Q: What does ML-r²SCAN+rVV10 give for RbBi2Cl7 (P-1)?
A: The hole mass is 4 m_e.

Q: What does ML-r²SCAN+rVV10 give for CsGdBeS3 (Cmcm)?
A: The hole mass is 1.2 m_e.

Task: estimate the ML-HSE06 with spin-orbit coupling where it matters, averaged at 300 K result for Pb4Zr3HfO12 (Pm).
Answer: mean hole mass in HSE06 0.8 mₑ

Task: estimate the ML-DFT-r2SCAN result for SmB3O6 (Cc).
Answer: hole mass 3.0 m_e